Read every value below as a machine-learned estimate of what the stated method would give, not as a calculation or measurement. Some random noise has been added.

This section concerns amorphous Y2O3 on Si(001) with a single Nb interstitial at the interface (remark: an idealized interface; a learned potential made the glass), whose interfacial segregation energy (energy at the preferred interface site, taking the semiconductor interior as zero) in ML-r2SCAN is about -0.4 eV.
ML-r2SCAN relaxed work of separation (cost per unit area of detaching the film, with the impurity on the more favourable face) for Ti-ended Mn5Si3-type Ti5Si3(0001) covered first with N at an areal density of 8.4 nm^-2 and then with Ta(110) (remark: not checked against measurements): about 2.9 J/m².
When InP with the Cr interstitial sitting right next to the O_P substitutional defect is treated with ML-HSE06, the binding energy (separated minus paired, all defects neutral) is 0.9 eV.
Modelling substitutional S on the O site with substitutional Li on the Mg site as its nearest neighbour in MgO with ML-HSE06, one finds that the pair binding energy (neutral charge states, negative if unbound) is 0.9 eV.
Question: For the F interstitial at the interface that Si(001) forms with Nb (remark: an idealized interface), what is the interfacial segregation energy (energy at the preferred interface site, taking the semiconductor interior as zero) in ML-r2SCAN? Answer: about -1.6 eV.
For a system consisting of the In-on-Si substitution sitting between the CoSi film and the Si(111) surface (remark: an idealized interface), the ML-r2SCAN interface segregation energy is about -1.4 eV.
The defect binding energy (pair and separate parts all uncharged, positive means bound) obtained with ML-HSE06 for Si at a site normally held by O and Si on the O sublattice on neighbouring sites in Cu2O is about 0.06 eV.
Based on ML-HSE06, the neutral binding energy (referenced to the two isolated neutral defects, positive if pairing is favoured) for a pair of adjacent defects in Ge comprising substitutional F and Cd on a host lattice site is estimated at 2.2 eV.
Q: What is the ML-HSE06 binding energy (cost of moving the two defects far apart, all species neutral) for a defect pair in Si with Zn on the Si sublattice next to the Al interstitial? A: 2.45 eV.
For a single Na interstitial and the In-on-Ce substitution side by side in fluorite CeO2, we find the ML-HSE06 association energy (energy released on pairing, with all species neutral) to be about 1.1 eV.
Going by ML-r2SCAN+rVV10, the relaxed work of separation (impurity left on the energetically preferred surface) for Zn(0001) in contact with antifluorite-type Li2O(110) across an interface containing N impurities at 8.5e14 cm⁻² (remark: this method failed a lab check: a work of adhesion's change between two substrates) should be 0.44 J/m2.
Going by ML-r2SCAN, the energy of segregation (dopant at the optimal interface site minus dopant in the semiconductor) for one F atom in an interstitial position at the boundary between Si(111) and a film of TiAl3 (remark: an idealized interface) should be -1.9 eV.
Modelling bixbyite Sc2O3 containing C substituting for O and a single O vacancy as nearest neighbours with ML-HSE06, one finds that the neutral-pair binding energy (positive when the pair is more stable than its separate neutral parts) is 2.6 eV.
We report the ML-r2SCAN segregation energy (energy change on moving the dopant from inside the semiconductor to its most stable interface site) for B substituting for Si in the interfacial region of La3In/Si(001) (remark: an idealized interface) as about -1.2 eV.
